Approximate values: calculated results with some random noise added.

At the approximate r2SCAN+rVV10 with HSE06 band edges level, the ΔE$_c$ (Bi$_2$Te$_3$ relative to ZrS$_2$) for a bismuth telluride/zirconium disulfide van der Waals heterostructure is -0.08 eV.
For diffusion of Au-site Mo via Au vacancies in cubic gold (Fm$\bar{3}$m, fcc), the approximate r²SCAN binding energy of the solute-vacancy pair (positive when bound) is 0.0 eV.
Modelling the MgS$_{1-x}$Te$_x$ (x = 0.4375)–Hg$_x$Mg$_{1-x}$Se (x = 0.3125) heterointerface on a (001) ZnTe substrate with approximate HSE06+SOC, one finds that the ΔE$_v$ (MgS$_{0.5625}$Te$_{0.4375}$ relative to Hg$_{0.3125}$Mg$_{0.6875}$Se) is 0.13 eV.
With exchange and correlation described by approximate r²SCAN, the lowest energy found relative to the nearest-neighbour configuration for defects 3.85 Å apart in charge state +2 for the S$_\text{Si}$–Sn$_\text{Si}$ complex in silicon-I is 0.6 eV.
According to approximate r²SCAN, the pair binding energy (> 0 is attractive) for (Ge$_\text{Al}$–N$_\text{O}$) (q = +4) formed from Ge$_\text{Al}$ (q = +1) + N$_\text{O}$ (q = +3) for the Ge$_\text{Al}$–N$_\text{O}$ complex in alpha-aluminum oxide (R$\bar{3}$c) (remark: Ge_Al–N_O(+4) may not be converged) equals about -1.08 eV.
Using approximate r²SCAN, we find that the substitutional impurity energy in the third atomic plane of germanium, referenced to the principal interface site for In in place of Ge or Si at the interface of Si0.5Ge0.5 on Ge(001) (1.55×10¹⁴ per cm²) (remark: the alloy is an ordered stand-in) is 0.01 eV.
With exchange and correlation described by approximate HSE, the E$_m$ (3D) for diffusion of interstitial N in tetragonal STO (I4/mcm, tetragonal, 1- charge state) is about 1.5 eV.
Question: For Pnma Sb2S3(100) on Pnma YF3(010), what is the ΔE$_c$ (Sb$_2$S$_3$ relative to YF$_3$) in approximate r2SCAN+rVV10 with HSE06 band edges? Answer: -4.05 eV.
The E$_{rel}$ of the interface interstitial vs. the main interface site that approximate HSE assigns to Cl_i at the In$_{0.5}$Al$_{0.5}$As/In$_{0.5}$Ga$_{0.5}$As(001) heterointerface (1.44 x 10^14 cm^-2) is 0.01 eV.
Property: segregation energy at the most favorable site; system: Zn in Al at 850 K; approximate r²SCAN value: -0.1 eV.
Question: For the Y$_\text{La}$–Vac$_\text{O}$ complex in A-type lanthana, what is the metastable (0/-1) CTL above the VBM in approximate PBE0? Answer: 5.4 eV.
Checked the approximate HSE dopant energy at the interface relative to that in bulk In$_{0.5}$Ga$_{0.5}$As for Fe_Al, Fe_Ga or Fe_In at the In$_{0.5}$Al$_{0.5}$As/In$_{0.5}$Ga$_{0.5}$As(001) interface (1.44 x 10^14 cm^-2) and got about 0.01 eV.
We consider diffusion of interstitial Cu in monoclinic gallium(III) oxide (C2/m, β-phase, 2+ charge state, unpaired electrons: 1), for which the approximate r²SCAN upper limit of the migration energy within the (4 0 $\bar{1}$) plane is 1.37 eV.
In the case of diffusion of Zn-site Cd via Zn vacancies in hexagonal zinc oxide (P6$_3$mc, wurtzite, 2- charge state), the highest transition state energy for dopant hopping from approximate HSE is about 0.4 eV.
For the E$_a$ for diffusion for Ti migration by the vacancy mechanism in Ni (Fm-3m, fcc, on Ni's site, paired with a vacancy of Ni), the approximate r²SCAN value is 3.04 eV.
The table lists the approximate HSE (+3/+1) CTL below the CBM for N on O's site next to Ti on Hf's site in HfO2 (Pca21) as 3.90 eV.
The approximate r²SCAN prediction for the pair binding energy (> 0 is attractive) for (Ta$_\text{Hf}$–Vac$_\text{Zr}$) (q = -3) formed from Ta$_\text{Hf}$ (q = +1) + Vac$_\text{Zr}$ (q = -4) of the Ta$_\text{Hf}$–Vac$_\text{Zr}$ complex in monoclinic ordered Hf$_{0.5}$Zr$_{0.5}$O$_2$ (Pc, ordered alloy) (remark: Ta_Hf–v_Zr can rearrange into a lower defect; v_Zr can rearrange into a lower defect) is about 1.1 eV.
